Estimates only: a machine-learned model predicted what each named method would give, and no value below is a calculation or measurement. Some random noise has been added.

With the ML-HSE06 functional, the neutral binding energy (referenced to the two isolated neutral defects, positive if pairing is favoured) for a single Cu interstitial in the first coordination shell of a single Ru interstitial in SiGe, ordered as zinc blende (the real alloy is random) works out to 0.6 eV.
This section concerns Pt on the Si sublattice next to a single Cr interstitial in silicon, whose neutral complex binding energy in ML-HSE06 is 1.5 eV.
With ML-HSE06, the pairing energy (isolated neutral defects minus neutral pair, positive if bound) for a defect pair in germanium with Ru occupying one Ge site next to a single Cu interstitial is about 1.4 eV.
With exchange and correlation described by ML-HSE06, the binding energy (drop in energy from two distant neutral defects to one neutral pair) for the B-on-Si substitution and the Au interstitial on neighbouring sites in SiGe (F-43m) is 0.7 eV.
According to ML-HSE06, the neutral-interstitial binding energy for an interstitial H atom held at a vacant site bordered by two B in substitutional positions in Ge (Fd-3m) equals about 3.1 eV.
For interstitial Zr directly beside the Br-on-Ge substitution in SiGe (F-43m), the ML-HSE06 neutral-pair binding energy (positive when the pair is more stable than its separate neutral parts) is about 2.54 eV.
Q: What is the ML-HSE06 neutral-pair binding energy (positive when the pair is more stable than its separate neutral parts) for the Mn_i defect and a single Zn atom replacing Ge in adjacent positions in the germanium lattice? A: 1.7 eV.
Applied to interstitial W attached to a cluster of three Se substituted next to a vacancy in Si (remark: all defects neutral), ML-HSE06 gives the stepwise interstitial binding energy as 1.4 eV.
Method: ML-HSE06; property: incremental binding energy (separate cluster and interstitial minus the combined complex, all neutral); structure: a single CV defect in Ge after capturing an interstitial Li atom; value: 2.6 eV.
According to ML-HSE06, the total vacancy-dopant binding energy for a vacant site bordered by one Al and one Se in substitutional positions in Ge (Fd-3m) (remark: all defects neutral) equals about 3.1 eV.
[ML-HSE06] The neutral complex binding energy for a substitutional Se atom immediately neighbouring an interstitial Ag atom in Ge is about 0.7 eV.
According to ML-HSE06, the binding energy (energy released when two neutral defects form a neutral pair) for the Au_Ge substitutional defect in the first coordination shell of substitutional B on the Ge site in SiGe equals 0.61 eV.
For reference, the ML-HSE06 pairwise binding energy for one Ta atom in an interstitial position and one Cd atom in place of a host Ge atom in adjacent positions in the Ge (Fd-3m) lattice (remark: all defects neutral) is about 1.5 eV.
Result for a vacancy decorated with three N on adjacent substitutional sites in Ge with an extra Zr atom between lattice sites attached (remark: all defects neutral), ML-HSE06 level, interstitial trapping energy: 4.5 eV.
The ML-HSE06 value of the total association energy (energy released when the vacancy and all dopants come together, all species neutral) for the AsSiV cluster in Ge (Fd-3m) is 1.3 eV.
